A fitted model's guesses (not first-principles results)

ML-hybrid DFT (HSE06) run on SrCaBeSiGe (space group Pmm2) finished: estimated bandgap = 0.00 eV
ML-hybrid DFT (HSE06) run on DyBi2O4Cl (space group P4/mmm) (remark: 4f levels left out) finished: estimated bandgap = 2.43 eV
ML-hybrid DFT (HSE06) run on La5ZrBiSb4Se (space group Pmn21) finished: estimated bandgap = 0.00 eV
ML-hybrid DFT (HSE06) run on Cs3Sr2TaS6 (space group C2/m) finished: estimated bandgap = 2.52 eV